Compound & Symmetry & Method & Static relative permittivity \\
\hline
Sr$_{2}$P$_{2}$O$_{7}$ & P$\bar{1}$ & ML-HSE06 & 9 \\